Rough figures, taken from calculations and perturbed at random

approximate HSE06 predicts that a complex of C incorporated on the O sublattice and La incorporated on the Zr sublattice in monoclinic zirconia [P2_1/c, monoclinic] has a transition level (-1/-3) above Ev of 3.57 eV.